BeCd2Si3As6 (Pmmm), (112) face by ML-r2SCAN => adsorption energy of S by r2SCAN -0.8 eV
CaMgAg4 (P-6m2) by ML-r2SCAN => bulk modulus 65 GPa
MgIn2SnN4 (I-42m), substitutional lithium impurity at the magnesium site, optimal growth conditions for forming the defect by ML-r2SCAN with HSE06 band edges (remark: further charges may be stable) => formation energy with Fermi level in mid gap 1.8 eV
amorphous SiO2/HfO2 with a mixed-oxide dipole layer (75% Nb, 25% In) by ML-r2SCAN (remark: a learned potential made the glass; this method failed a lab check; the HfO2 is largely crystalline) => threshold shift -0.18 V